DyTc12HgSb3P3 (P4/mmm)
functional: ML-r²SCAN
minimum principal-axis bare plasma energy ħω_p,min: 1.81 eV

Sr2Ca6Pt (Fm-3m)
functional: ML-r²SCAN
tensile modulus: 23.6 GPa

Ir2TaAl (P4/mmm)
functional: ML-r²SCAN
reflectance at 550 nm: 48.5 %

MoPt3Si4 (Pnma, #62)
functional: ML-r²SCAN
interband imaginary permittivity ε″ at 1.25 eV: 13.6